Formula; Symmetry; Theory; Hole effective mass in the ab plane [m_0]
K4Y3USe8; #166; ML-r2SCAN+rVV10; 6
K2Ga2Sb2O7; #164; ML-r2SCAN; 7
KRb4GeH6; I4/mmm; ML-r2SCAN+rVV10; 1.5
Sr3Ti2O8; #166; ML-r2SCAN+U; 4
NaAc2MoO6; R-3; ML-r2SCAN+U; 8
LaAgNi2F8; #82; ML-r2SCAN; 24
CsNb3O6(TeO3)2; #173; ML-r2SCAN; 8
AgPdAlF6; #102; ML-r2SCAN; 14
RbICl6; #166; ML-r2SCAN+rVV10; 2.4
La2ScB3O9; #140; ML-r2SCAN; 2.1
K4ZnCdSn2Se8; I-42m; ML-r2SCAN+rVV10; 1.5
Ni3Ge2O5(OH)4; P31m; ML-r2SCAN+U+rVV10; 2.1
Cs2SnI2Cl2; #139; ML-r2SCAN+rVV10; 0.17
RbEu2H6Cl4F; #176; ML-r2SCAN; 48
RhSeF; P3m1; ML-r2SCAN+rVV10; 1.4
Ag2Zn2SiO5; #173; ML-r2SCAN; 5
RbNaIn2Cl6; #146; ML-r2SCAN+rVV10; 3.1
BaSrTc2H18; #81; ML-r2SCAN; 6
KNaIrBr6; P-31c; ML-r2SCAN+rVV10; 7
LiLuO2; #166; ML-r2SCAN; 2.6
KNi2Se3; #166; ML-r2SCAN; 2.2
Ba2TeF2; I4/mmm; ML-r2SCAN+rVV10; 0.6
KRbBaMgBr2Cl4; #99; ML-r2SCAN+rVV10; 2.0
RbK3(ClO3)4; R32; ML-r2SCAN; 16